Estimates for ideal, clean interfaces

When I4/mmm Gd2BiO2(101) on Fdd2 Y3Ge5(010) is calculated with ML-estimated r²SCAN+rVV10, the interface separation energy is 1.33 J m⁻².

We ran ML-estimated r²SCAN+rVV10 on a PrMg(111) (Pm-3m)/Sr<sub>3</sub>V<sub>2</sub>O<sub>8</sub>(0001) (R-3m) junction (remark: this method failed a lab check: work of separation) and found that its interface separation energy is 1.58 J m⁻².

We ran ML-estimated r²SCAN+rVV10 on a CdF<sub>2</sub>(110) (Fm-3m)/LiTaO<sub>3</sub>(11-20) (R3c) junction and found that its interface separation energy is 1.57 J m⁻².

When a TiO(20-1) (C2/m)/PbTe(100) (Fm-3m) junction is calculated with ML-estimated r²SCAN+rVV10 (remark: this method failed a lab check: work of separation), the interface separation energy is 1.18 J m⁻².